Output of a DFT surrogate (not simulated directly)

When Cd3Zn3(BO3)4 [R3] is calculated with ML-r2SCAN meta-GGA, the total (electronic + ionic) dielectric constant is 8.2. When PtCs2S2 [Immm] is calculated with ML-r2SCAN and r2SCAN+rVV10, the total (electronic + ionic) dielectric constant is 8.7. We ran ML-r2SCAN meta-GGA on Ga2AlO4 [R3m] and found that its total (electronic + ionic) dielectric constant is 11.0. We ran ML-r2SCAN meta-GGA on Al5O2F11 [I-43m] and found that its total (electronic + ionic) dielectric constant is 5.28.